Machine-learning estimates (not first-principles results):

We ran ML-r2SCAN with hybrid band edges on the GaN–amorphous Sc0.8Sm0.2O0.91N0.39 interface (remark: a learned potential made the glass; this method failed a lab check; 4f levels left out) and found that its conduction band offset Ec(Sc0.8Sm0.2O0.91N0.39) − Ec(GaN) is 1.04 eV.

We ran ML-r2SCAN with hybrid band edges on the GaN–amorphous Zn0.6La0.4O1.2 interface (remark: a learned potential made the glass; this method failed a lab check) and found that its conduction band offset Ec(Zn0.6La0.4O1.2) − Ec(GaN) is 0.48 eV.

We ran ML-r2SCAN with hybrid band edges on amorphous Zr0.7Ti0.3O2 on InGaP2 (remark: a learned potential made the glass; this method failed a lab check) and found that its conduction band offset Ec(Zr0.7Ti0.3O2) − Ec(InGaP2) is 1.08 eV.

When the Si–amorphous Sm2O3 interface is calculated with ML-r2SCAN with hybrid band edges (remark: a learned potential made the glass; this method failed a lab check; 4f levels left out), the conduction band offset Ec(Sm2O3) − Ec(Si) is 1.45 eV.

We ran ML-r2SCAN with hybrid band edges on the SiGe–amorphous B0.9Ga0.1O1.5 interface (remark: a learned potential made the glass; this method failed a lab check) and found that its conduction band offset Ec(B0.9Ga0.1O1.5) − Ec(SiGe) is 3.62 eV.

When the 4H-SiC–amorphous Al0.8Er0.2O1.5 interface is calculated with ML-r2SCAN with hybrid band edges (remark: a learned potential made the glass; this method failed a lab check; 4f levels left out), the conduction band offset Ec(Al0.8Er0.2O1.5) − Ec(4H-SiC) is 0.90 eV.

When the GaN–amorphous Sr0.7Si0.3O0.95N0.24 interface is calculated with ML-r2SCAN with hybrid band edges (remark: a learned potential made the glass; this method failed a lab check), the conduction band offset Ec(Sr0.7Si0.3O0.95N0.24) − Ec(GaN) is 1.33 eV.

When the GaAs–amorphous Be0.9Hf0.1O1.1 interface is calculated with ML-r2SCAN with hybrid band edges (remark: a learned potential made the glass; this method failed a lab check), the conduction band offset Ec(Be0.9Hf0.1O1.1) − Ec(GaAs) is 3.09 eV.

When amorphous Zn0.9La0.1O0.64N0.27 on Si is calculated with ML-r2SCAN with hybrid band edges (remark: a learned potential made the glass; this method failed a lab check), the conduction band offset Ec(Zn0.9La0.1O0.64N0.27) − Ec(Si) is -0.58 eV.

We ran ML-r2SCAN with hybrid band edges, after melting in r2SCAN on amorphous Y2O3 on Ge (remark: this method failed a lab check) and found that its conduction band offset Ec(Y2O3) − Ec(Ge) is 2.39 eV.

We ran ML-r2SCAN with hybrid band edges on the ML MoS2–amorphous Hf0.8Ti0.2O2 interface (remark: a learned potential made the glass; this method failed a lab check) and found that its conduction band offset Ec(Hf0.8Ti0.2O2) − Ec(MoS2) is 1.71 eV.

We ran ML-r2SCAN with hybrid band edges on the SiGe–amorphous PrTbO3 interface (remark: a learned potential made the glass; this method failed a lab check; 4f levels left out) and found that its conduction band offset Ec(PrTbO3) − Ec(SiGe) is 1.96 eV.